Neural-network predictions for possibly hypothetical materials:

[ML-DFT (r2SCAN)] RbBeCuBiF10 (#36): m_h* = 13.7 m_0
[ML-DFT (r2SCAN)] BaRaAu2F12 (P-1): electron effective mass = 16.9 m_0